These calculated values have been blurred a little, so none is exact

baddeleyite-type HfO2, In_Hf-Sr_Hf complex; approximate HSE06 (remark: the host may rearrange around In_Hf–Sr_Hf(0); the host may rearrange around Sr_Hf(0)); binding energy with pair and constituents neutral: 1.05 eV
bixbyite Y2O3, interstitial Ru atoms carrying total charge +2; approximate r2SCAN (remark: At the highest saddle the closed shell isn't the lowest electronic state; If the spin changes on the way, to 2 unpaired electrons, the barrier in r2SCAN could be as low as 3.00 eV; If the spin changes on the way, to 2 unpaired electrons, the barrier in HSE06 could be as low as 3.08 eV; If the spin changes on the way, to 4 unpaired electrons, the barrier in r2SCAN in the smaller cell could be as low as 3.35 eV); hopping barrier for long-range diffusion (in all three dimensions): 3.72 eV
SrTiO3 (I4/mcm), Au migration by the interstitial mechanism, tetragonal, charge +1; approximate r2SCAN; migration barrier (in all three dimensions): 1.82 eV
4H-SiC (P63mc), Ge_Si substitution next to Si on the C site; approximate HSE06 (remark: Ge_Si–Si_C(0) can rearrange into a lower defect); reaction energy gain for Ge_Si(0) + Si_C(0) → Ge_Si–Si_C(0): 0.42 eV